A fitted model's guesses for known or invented materials (not simulated directly):

With ML-r²SCAN with HSE06's shift, we obtain for amorphous Zr65Te28Nb7 oxide (remark: a learned potential made the glass; this method failed a lab check) an estimated E_Tauc of 4.06 eV.